Learned estimates of DFT results for possibly hypothetical materials (not first-principles results)

Crystal  Functional  Remark  Density [g/cm³]
amorphous Ge₅₁Se₃₀Te₁₉  ML-r²SCAN+rVV10  a learned potential made the glass  5.09
amorphous Bi₂O₃-Y₂O₃-Al₂O₃ (24 mol% Y₂O₃ and 18 mol% Al₂O₃, balance Bi₂O₃)  ML-r²SCAN+rVV10  a learned potential made the glass  7.03
amorphous HfO₂-Ta₂O₅ (molar ratio 98.5:1.5)  ML-r²SCAN+rVV10  a learned potential made the glass  9.51
amorphous Ta₂O₅-SiO₂ (molar ratio 73.9:26.1)  ML-r²SCAN+rVV10  a learned potential made the glass  6.69
amorphous Zr45Hf30Lu18Y7 oxide  ML-r²SCAN+rVV10  a learned potential made the glass  7.35
amorphous Si59La34Zr7 oxide  ML-r²SCAN+rVV10  a learned potential made the glass  4.12
amorphous ZrO₂-La₂O₃-GeO₂ (molar ratio 70.7:22:7.3)  ML-r²SCAN+rVV10  a learned potential made the glass  5.72
amorphous Ga50Cu26Si24 oxide  ML-r²SCAN+rVV10  a learned potential made the glass  4.34
amorphous SnO₂-Ga₂O₃-SrO (molar ratio 58.2:21.2:20.6)  ML-r²SCAN+rVV10  a learned potential made the glass  5.80
amorphous Sb₃₉S₃₁Ge₂₄Si₆  ML-r²SCAN+rVV10  a learned potential made the glass  4.55
amorphous Al₂O₃-Y₂O₃-HfO₂-ZrO₂ (molar ratio 26.8:18.1:31.9:23.2)  ML-r²SCAN+rVV10  a learned potential made the glass  5.70
amorphous Si44Te38S18  ML-r²SCAN+rVV10  a learned potential made the glass  3.55
amorphous Al₀.₄₇Ba₀.₂₂Mg₀.₁₇Si₀.₁₄O₁.₀₇N₀.₂  ML-r²SCAN+rVV10  a learned potential made the glass  3.70
amorphous Ga60Ge26W14 oxide  ML-r²SCAN+rVV10  a learned potential made the glass  5.00
amorphous Zr₀.₅₈Ca₀.₄₂O₁.₂₁N₀.₂₅  ML-r²SCAN+rVV10  a learned potential made the glass  4.44
amorphous Fe₄₉B₂₁Si₂₁Y₉  ML-r2SCAN meta-GGA  a learned potential made the glass  5.97
amorphous S₅₉Ge₂₄Te₁₇  ML-r²SCAN+rVV10  a learned potential made the glass  3.25
amorphous Sb52Ge7Se12Bi29  ML-r²SCAN+rVV10  a learned potential made the glass  6.61
amorphous Ge₄₇S₂₈Sb₂₅  ML-r²SCAN+rVV10  a learned potential made the glass  4.76
amorphous Si39Fe46B15  ML-r2SCAN meta-GGA  a learned potential made the glass  5.82
amorphous TiO₂-La₂O₃ (molar ratio 93:7)  ML-r²SCAN+rVV10  a learned potential made the glass  4.34
amorphous Al66Mg20Co14 oxynitride with 11% N  ML-r²SCAN+rVV10  a learned potential made the glass  3.33
amorphous NbO₁.₂₈N₀.₈₂  ML-r²SCAN+rVV10  a learned potential made the glass  4.91
amorphous Al₂O₃-La₂O₃ (29 mol% La₂O₃, balance Al₂O₃)  ML-r²SCAN+rVV10  a learned potential made the glass  4.28
amorphous HfO₂-SiO₂-MgO (molar ratio 63:27:10)  ML-r²SCAN+rVV10  a learned potential made the glass  7.03
amorphous Te62Nb19W19 oxide  ML-r²SCAN+rVV10  a learned potential made the glass  5.57
amorphous Fe₇₂P₁₅Ta₁₃  ML-r2SCAN meta-GGA  a learned potential made the glass  9.03
amorphous Ga₂O₃-Ta₂O₅-P₂O₅ (molar ratio 61:30:9)  ML-r²SCAN+rVV10  a learned potential made the glass  5.69
amorphous SnO₂-In₂O₃-SiO₂-GeO₂ (molar ratio 55.8:16.3:23.3:4.7)  ML-r²SCAN+rVV10  a learned potential made the glass  5.75
amorphous Si29Ge6Se27Te38  ML-r²SCAN+rVV10  a learned potential made the glass  4.04
amorphous MgO-In₂O₃-SnO₂-Ga₂O₃ (molar ratio 39.2:17:30.1:13.7)  ML-r²SCAN+rVV10  a learned potential made the glass  5.63
amorphous Se₆₄Ge₁₉V₁₇  ML-r²SCAN+rVV10  a learned potential made the glass  4.30